Estimated by a model fitted to DFT

Fm-3m BaF2(110) on P42/nmc HgI2(001) / ML-r2SCAN+rVV10 / work of separation 0.2 J m⁻²
Mo₅Si₃(110) deposited on Pb(110) / ML-r2SCAN+rVV10 / work of separation 2.1 J m⁻²